Pt3Ag on amorphous Al2O3 with 4.5 O/nm² between them / ML-r2SCAN (remark: a learned potential made the glass) / ideal work of separation with unrelaxed surfaces 1.9 J/m^2
Fm-3m InTe(110) on Fm-3m BaS(100) / ML-r²SCAN+rVV10 (remark: this method failed a lab check) / work of separation per unit area 0.4 J/m^2
Na4YAl3W8O32 (C2/c), (510)-oriented surface, from the bulk band edges / ML-r2SCAN / ionisation energy 8.1 eV
Cr (110) deposited on olivine-structured BeAl2O4 (100) / ML-r²SCAN+rVV10 with HSE06 band edges / n-SBH 4.5 eV
Ge5Se4S (R-3m) / ML-r²SCAN+rVV10 / formation energy from the elements -0.2 eV atom⁻¹
calcium titanium oxide CaTi2O5 (Cmcm), at a temperature of 300 K / ML-r2SCAN / lattice thermal conductivity without isotope scattering 5 W/(m·K)
Pd (001) deposited on GeO2 (0001) (quartz type) / ML-r²SCAN+rVV10 (remark: this method failed a lab check) / interface separation energy 0.5 J/m^2
rubidium silver tantalum oxide Rb2AgTaO4 (P3m1) / ML-r²SCAN+rVV10 / predicted bandgap 3.0 eV
titanium manganese nitride Ti3Mn3N (Fd-3m), (331)-oriented surface / ML-r2SCAN / surface energy γ 2.3 J/m^2
Pt (001) deposited on anti-CdI2-structured Ta2C (01−11) / ML-r²SCAN+rVV10 (remark: this method failed a lab check) / interface separation energy 5.1 J/m^2
CaGdTiNbO7 (Imma) / ML-r2SCAN / mean κ_lat at 300 K with no phonon–isotope scattering (r2SCAN phonon BTE) 2.0 W/(m·K)
Ba-Pd-Sn compound BaPd2Sn (Pmmn) / ML-r²SCAN+rVV10 / predicted bandgap 0.0 eV
In0.6875Al0.3125As0.375Sb0.625/AlxGa1−xSb (x = 0.6875) heterojunction on a (001) InAs substrate / ML-HSE06 with spin–orbit coupling (remark: this method failed a lab check) / band offset CBM(Al0.6875Ga0.3125Sb) − CBM(In0.6875Al0.3125As0.375Sb0.625) 0.6 eV
tin silicide SnSi (P2_1/m), (111)-oriented surface / ML-r2SCAN / surface energy γ 0.9 J/m^2
amorphous 90SiO2-10WO3 (mol%) / ML-r2SCAN (remark: a learned potential made the glass) / static k value 4.2
amorphous 37.4Al2O3-47.3HfO2-15.3Ta2O5 (mol%) / ML-r²SCAN+rVV10 (remark: a learned potential made the glass) / Young modulus 140 GPa
potassium gold phosphide K2AuP (Cmcm), Tm_Au / ML-HSE06 (remark: further charges may be stable; 4f levels left out) / charge-state transition level (+/0) referenced to the VBM 0.8 eV
RbLiSnO2 (C2/m) / ML-r²SCAN+rVV10 / B_0 32 GPa
Sr2VO3N (Pnma), Va_N, growth conditions giving the lowest defect formation energy / ML-r²SCAN with HSE06 band edges (remark: further charges may be stable) / defect formation energy at mid-gap 0.3 eV
Pnma YScO3(100) on R-3m RbLaS2(10-14) / ML-r²SCAN+rVV10 with HSE06 band edges / band offset VBM(YScO3) − VBM(RbLaS2) -1.3 eV
potassium strontium neptunium oxide K2SrNpO6 (P1) / ML-r2SCAN / electron effective mass m* 36 mₑ
Zr2SO4F6 (Pmc2_1) / ML-r2SCAN / ε_inf 2.5
bilayer PbPO3F / ML-r²SCAN+rVV10 (remark: this method failed a lab check) / separation energy per unit area 0.35 J/m^2
Fe (110)/1L GaS contact / ML-r²SCAN+rVV10 with HSE06 band edges (remark: this method failed a lab check) / n-SBH 0.7 eV
La8CuN4 (R-3m) / ML-r2SCAN / electron-phonon resistivity at 300 K 138 micro-ohm cm
β-Ga2O3/β-Al1.5Ga0.5O3 on β-Al0.75Ga1.25O3(001) / an ML model of a dielectric-dependent hybrid with spin–orbit coupling (remark: this method failed a lab check) / band offset CBM(β-Al1.5Ga0.5O3) − CBM(β-Ga2O3) 1.4 eV
BiAlO3/AgTaO3 on LSAT(001) / an ML model of a dielectric-dependent hybrid with spin–orbit coupling (remark: this method failed a lab check) / band offset CBM(AgTaO3) − CBM(BiAlO3) 0.5 eV
amorphous Sc0.43Si0.35Y0.22O1.039N0.424 / an ML model of a learned potential / density 3.8 g cm⁻³
lithium magnesium titanium oxide Li2MgTiO4 (C2/c) / ML-r²SCAN, quasi-harmonic to first order / average linear CTE at 300 K (r2SCAN) 17 ppm/K
Ag2SrOsO6 (Fm-3m), (110) surface / ML-r2SCAN / surface energy γ 0.5 J/m^2
C49 ZrSi2 (010) on an orthorhombic Nb3B4 (101) substrate, lattice match 3 / ML-r²SCAN+rVV10 (remark: this method failed a lab check) / work of separation per unit area 4.1 J/m^2
tetragonal V3B2 (100) on a monoclinic MoTe2 (001) substrate / ML-r²SCAN+rVV10 (remark: this method failed a lab check) / work of separation per unit area 1.9 J/m^2